Compound  Theory  Remark  Unrelaxed work of separation [J/m²]
ZrO₂ with a Sn₃Al overlayer, with 2 O/nm² at the interface  ML-r2SCAN  a learned potential made the glass  2.22
Al₂O₃ with a ScTa overlayer  ML-r2SCAN  a learned potential made the glass  3.99
MnFe on amorphous Al2O3  ML-r2SCAN  a learned potential made the glass  2.11
HfSiO₄ with a largely disordered AuRu overlayer, with 4.5 O/nm² at the interface  ML-r2SCAN  a learned potential made the glass  1.32
ZrO₂ with a crystalline Ir₃Cu overlayer  ML-r2SCAN  a learned potential made the glass  1.43
HfO₂ with a Cd₃Hf overlayer  ML-r2SCAN  a learned potential made the glass  1.47
Al₂O₃ with a GaIn overlayer, with 7 O/nm² at the interface  ML-r2SCAN  a learned potential made the glass  2.64
Sc3Rh on amorphous HfO2  ML-r2SCAN  a learned potential made the glass  3.73
Al₂O₃ with a crystalline NbTaC₂ overlayer, with 4.5 O/nm² at the interface  ML-r2SCAN  a learned potential made the glass  2.25
HfSiO₄ with a crystalline AuMo overlayer, with 4.5 O/nm² at the interface  ML-r2SCAN  a learned potential made the glass  1.40
ZrO₂ with a Hf₃Au overlayer  ML-r2SCAN  a learned potential made the glass  4.03
largely disordered Al on amorphous ZrO2 with 2 O/nm² between them  ML-r2SCAN  a learned potential made the glass  2.92
ZrO₂ with a Ba₃Ta overlayer  ML-r2SCAN  a learned potential made the glass  2.97
HfO₂ with a MnTi overlayer  ML-r2SCAN  a learned potential made the glass  3.62
SiO₂ with an YPt overlayer  ML-r2SCAN  a learned potential made the glass  1.84
HfO₂ with a crystalline NbAlN₂ overlayer, with 7 O/nm² at the interface  ML-r2SCAN  a learned potential made the glass  4.90
Al₂O₃ with a crystalline RhTi overlayer  ML-r2SCAN  a learned potential made the glass  3.44
ZrO₂ with an Os₃Al overlayer, with 2 O/nm² at the interface  ML-r2SCAN  a learned potential made the glass  2.90
ZrO₂ with an Ir₃Zr overlayer, with 2 O/nm² at the interface  ML-r2SCAN  a learned potential made the glass  3.68
SiO₂ with a largely disordered PtZr overlayer  ML-r2SCAN  a learned potential made the glass  2.71
HfSiO₄ with a Ta₃Sb overlayer  ML-r2SCAN  a learned potential made the glass  0.56
HfSiO₄ with a crystalline MoN overlayer  ML-r2SCAN  a learned potential made the glass  1.39
HfO₂ with a MoRe overlayer  ML-r2SCAN  a learned potential made the glass  2.84
SiO₂ with a Hf₃Ta overlayer  ML-r2SCAN  a learned potential made the glass  3.39
Al₂O₃ with a Hf₃Pd overlayer, with 2 O/nm² at the interface  ML-r2SCAN  a learned potential made the glass  3.34
Al₂O₃ with a largely disordered WSb overlayer, with 2 O/nm² at the interface  ML-r2SCAN  a learned potential made the glass  1.07
HfSiO₄ with a Sb₃Ti overlayer, with 2 O/nm² at the interface  ML-r2SCAN  a learned potential made the glass  0.92
crystalline MoTa on amorphous HfO2  ML-r2SCAN  a learned potential made the glass  2.89
Al₂O₃ with an IrW overlayer  ML-r2SCAN  a learned potential made the glass  2.32
Al₂O₃ with a Pb₃Mn overlayer  ML-r2SCAN  a learned potential made the glass  0.21
Ir3Tc on amorphous HfO2  ML-r2SCAN  a learned potential made the glass  2.13
La3C on amorphous HfO2 with 4.5 O/nm² between them  ML-r2SCAN  a learned potential made the glass  3.41